{"compound": "Mn1 Na1 O9 Te2 Y1", "space_group": "P1, triclinic", "method": "ML-r²SCAN", "slope of Eg versus pressure [meV/GPa]": -6}
{"compound": "Sc2MnZn3As4O12", "space_group": "P1", "method": "ML-r²SCAN+U", "slope of Eg versus pressure [meV/GPa]": -36}
{"compound": "Ge2 O6 Sn1", "space_group": "C2/m, monoclinic", "method": "ML-r²SCAN", "slope of Eg versus pressure [meV/GPa]": 58}
{"compound": "O7 Pd1 Tm4", "space_group": "C2/m, monoclinic", "method": "ML-r²SCAN", "remark": "4f levels left out", "slope of Eg versus pressure [meV/GPa]": 9}
{"compound": "B3 Cd1 K1 O6", "space_group": "C2/c, monoclinic", "method": "ML-r²SCAN", "slope of Eg versus pressure [meV/GPa]": 72}
{"compound": "B6 Lu2 Na9 O18 Sc1", "space_group": "P-1, triclinic", "method": "ML-r²SCAN", "slope of Eg versus pressure [meV/GPa]": 74}
{"compound": "Ag1 Ga1 Te4 Zn2", "space_group": "I-42m, tetragonal", "method": "ML-r²SCAN+rVV10", "slope of Eg versus pressure [meV/GPa]": 80}
{"compound": "Ag5 P1 S4 Te1", "space_group": "Cc, monoclinic", "method": "ML-r²SCAN", "slope of Eg versus pressure [meV/GPa]": 29}
{"compound": "Cu2 Ge1 S2 Te2 Zn1", "space_group": "C2/c, monoclinic", "method": "ML-r²SCAN", "slope of Eg versus pressure [meV/GPa]": 37}
{"compound": "Ir3 Mg2 O8", "space_group": "P6_3mc, hexagonal", "method": "ML-r²SCAN+U", "slope of Eg versus pressure [meV/GPa]": -2}
{"compound": "RbKAgF6", "space_group": "Cc", "method": "ML-r²SCAN+rVV10", "slope of Eg versus pressure [meV/GPa]": -26}
{"compound": "Mo1 O4 Ta1", "space_group": "Cmmm, orthorhombic", "method": "ML-r²SCAN", "slope of Eg versus pressure [meV/GPa]": -23}
{"compound": "S5 Sb2 Si1", "space_group": "P1, triclinic", "method": "ML-r²SCAN+rVV10", "slope of Eg versus pressure [meV/GPa]": -174}
{"compound": "sodium trithiophosphate", "space_group": "Cmc2_1, orthorhombic", "method": "ML-r²SCAN", "slope of Eg versus pressure [meV/GPa]": 59}
{"compound": "Al1 B1 Li2 O4", "space_group": "I-4, tetragonal", "method": "ML-r²SCAN", "slope of Eg versus pressure [meV/GPa]": 56}
{"compound": "Fe1 Ni1 O7 V2", "space_group": "C2, monoclinic", "method": "ML-r²SCAN+U", "slope of Eg versus pressure [meV/GPa]": -23}
{"compound": "C5H9N2O8Lu", "space_group": "C2221", "method": "ML-r²SCAN+rVV10", "slope of Eg versus pressure [meV/GPa]": -23}
{"compound": "H4 K5 N1 S17 Si5 Zn4", "space_group": "I-4m2, tetragonal", "method": "ML-r²SCAN+rVV10", "slope of Eg versus pressure [meV/GPa]": 37}
{"compound": "Cd2 O8 Ti3", "space_group": "C2/m, monoclinic", "method": "ML-r²SCAN", "slope of Eg versus pressure [meV/GPa]": 7}
{"compound": "S6 Si1 Zn4", "space_group": "Cc, monoclinic", "method": "ML-r²SCAN", "slope of Eg versus pressure [meV/GPa]": 66}
{"compound": "Ag1 Se3 Sr1 Y1", "space_group": "Cmcm, orthorhombic", "method": "ML-r²SCAN+rVV10", "slope of Eg versus pressure [meV/GPa]": -29}
{"compound": "BaSrPdF6", "space_group": "Aea2", "method": "ML-r²SCAN", "slope of Eg versus pressure [meV/GPa]": 4}
{"compound": "Al11 Ca1 La1 O19", "space_group": "P6_3mc, hexagonal", "method": "ML-r²SCAN", "slope of Eg versus pressure [meV/GPa]": 20}
{"compound": "CaZr3O4F6", "space_group": "Fm-3m", "method": "ML-r²SCAN", "slope of Eg versus pressure [meV/GPa]": 16}
{"compound": "Al3 Br1 Li4 O12 Si3", "space_group": "P-43n, cubic", "method": "ML-r²SCAN", "slope of Eg versus pressure [meV/GPa]": 88}
{"compound": "Ac2FePdO6", "space_group": "C2/m", "method": "ML-r²SCAN+U", "slope of Eg versus pressure [meV/GPa]": -12}
{"compound": "As3 Fe3 Mg2 Nb1 O24 P3", "space_group": "R3, rhombohedral", "method": "ML-r²SCAN+U", "slope of Eg versus pressure [meV/GPa]": 15}
{"compound": "La4V9Zn6FeO30", "space_group": "R-3", "method": "ML-r²SCAN+U", "slope of Eg versus pressure [meV/GPa]": -7}
{"compound": "Cd3 O12 Ra2 Ti2 Zn3", "space_group": "R3m, rhombohedral", "method": "ML-r²SCAN", "slope of Eg versus pressure [meV/GPa]": 22}
{"compound": "Al1 In1 Mg1 Se4", "space_group": "I-4, tetragonal", "method": "ML-r²SCAN+rVV10", "slope of Eg versus pressure [meV/GPa]": 66}
{"compound": "Fe1 O6 Pb2 Sn1", "space_group": "I4/mmm, tetragonal", "method": "ML-r²SCAN+U", "slope of Eg versus pressure [meV/GPa]": -5}
{"compound": "melilite-type Ca2ZnGe2O7", "method": "ML-r²SCAN", "slope of Eg versus pressure [meV/GPa]": 20}